Estimated by a model fitted to DFT

{"compound": "zinc-blende Si₀.₅Ge₀.₅", "system": "Bi dopant on a Si site next to interstitial F, chemically ordered alloy", "method": "ML-predicted HSE", "binding energy of the complex for (Bi_Si–Fᵢ)[0] formed from Bi_Si[+1] + Fᵢ[−1] (energy cost of separating the pair) [eV]": 0.58}
{"compound": "alpha-CaF₂", "system": "Hf dopant on a Ca site next to a F vacancy", "method": "estimated HSE", "binding energy of the complex for (Hf_Ca–V_F)[+3] formed from Hf_Ca[+2] + V_F[+1] (energy cost of separating the pair) [eV]": -0.92}
{"compound": "beta-Si₃N₄", "system": "interstitial K next to a Si interstitial", "method": "ML-predicted HSE", "binding energy of the complex for Fermi energy at the conduction band edge (energy cost of separating the pair) [eV]": 0.7}
{"compound": "2H-MoS₂", "space_group": "P6₃/mmc", "system": "Ca dopant on a Mo site next to a Si dopant on a Mo site", "method": "surrogate HSE", "binding energy of the complex for (Ca_Mo–Si_Mo)[−3] formed from Ca_Mo[−2] + Si_Mo[−1] (energy cost of separating the pair) [eV]": -0.1}
{"compound": "α-quartz SiO₂", "system": "interstitial F next to interstitial Na", "method": "ML-estimated HSE", "binding energy of the complex for Fermi energy at mid-gap (energy cost of separating the pair) [eV]": 1.41}
{"compound": "monoclinic HfO2", "space_group": "P21/c", "system": "C on Hf's site next to Lu on Hf's site", "method": "ML-predicted HSE", "binding energy of the complex for neutral defects (energy cost of separating the pair) [eV]": 1.08}
{"compound": "2H-WS2", "space_group": "P63/mmc", "system": "Se on S's site next to Si on S's site", "method": "surrogate HSE", "binding energy of the complex for (Se_S–Si_S)[0] formed from Se_S[0] + Si_S[0] (energy cost of separating the pair) [eV]": 0.09}
{"compound": "monoclinic InGaZnO₄", "space_group": "P2/m", "system": "Te dopant on an O site next to interstitial Fe, chemically ordered alloy", "method": "surrogate HSE", "binding energy of the complex for Fermi energy at mid-gap (energy cost of separating the pair) [eV]": 0.38}
{"compound": "ZnSe", "system": "O dopant on a Se site next to interstitial Cl", "method": "ML-predicted HSE", "binding energy of the complex for (O_Se–Clᵢ)[0] formed from O_Se[0] + Clᵢ[0] (energy cost of separating the pair) [eV]": 0.56}
{"compound": "monoclinic Ga₂O₃", "system": "C dopant on a Ga site next to interstitial Ni", "method": "estimated HSE", "binding energy of the complex for (C_Ga–Niᵢ)[+1] formed from C_Ga[+1] + Niᵢ[0] (energy cost of separating the pair) [eV]": 1.28}
{"compound": "sinoite (Si₂N₂O)", "system": "Cl dopant on an O site next to a S dopant on a N site", "method": "surrogate HSE", "binding energy of the complex for (Cl_O–S_N)[0] formed from Cl_O[−1] + S_N[+1] (energy cost of separating the pair) [eV]": 1.07}
{"compound": "α-Al₂O₃", "system": "B dopant on an Al site next to a Mg dopant on an Al site", "method": "surrogate HSE", "binding energy of the complex for Fermi energy at mid-gap (energy cost of separating the pair) [eV]": 0.21}
{"compound": "wurtzite GaN", "space_group": "P63mc", "system": "P on N's site next to Y on Ga's site", "method": "surrogate HSE", "binding energy of the complex for (P_N–Y_Ga)[+4] formed from P_N[+1] + Y_Ga[0] + 3 h⁺ (energy cost of separating the pair) [eV]": 0.2}
{"compound": "ceria (CeO₂)", "system": "C dopant on a Ce site next to a Na dopant on a Ce site", "method": "ML-HSE", "binding energy of the complex for (C_Ce–Na_Ce)[+3] formed from C_Ce[+2] + Na_Ce[+1] (energy cost of separating the pair) [eV]": 1.17}
{"compound": "hexagonal La2O3", "space_group": "P-3m1", "system": "Cl on O's site next to Sr on La's site", "method": "ML-HSE", "binding energy of the complex for neutral defects (energy cost of separating the pair) [eV]": 4.89}
{"compound": "diamond cubic Si", "space_group": "Fd-3m", "system": "Sn on Si's site next to interstitial Mn", "method": "ML-HSE", "binding energy of the complex for (Sn_Si–Mnᵢ)[+2] formed from Sn_Si[0] + Mnᵢ[+2] (energy cost of separating the pair) [eV]": 0.1}